interface of NaSbO3 with Sr0.5Ca0.5Sn0.75Ge0.25O3 grown on LaGaO3(001) by an ML model of a dielectric-dependent hybrid+SOC (remark: this method failed a lab check) -> conduction band offset ΔEc (positive if lower in NaSbO3) 1.49 eV
interface of SrTiO3 with La0.5Y0.5Al0.25Lu0.75O3 grown on PrScO3(001) by an ML model of a dielectric-dependent hybrid+SOC (remark: this method failed a lab check) -> conduction band offset ΔEc (positive if lower in SrTiO3) 3.22 eV
interface of β-Al0.75In0.25GaO3 with β-(Al0.375Ga0.625)2O3 grown on β-Al1.25Ga0.75O3(001) by an ML model of a dielectric-dependent hybrid+SOC (remark: this method failed a lab check) -> conduction band offset ΔEc (positive if lower in β-Al0.75In0.25GaO3) 0.31 eV
interface of β-Ga2O3 with β-Al1.25In0.5Ga0.25O3 grown on β-Al0.25Ga1.75O3(010) by an ML model of a dielectric-dependent hybrid+SOC (remark: this method failed a lab check) -> conduction band offset ΔEc (positive if lower in β-Ga2O3) 0.37 eV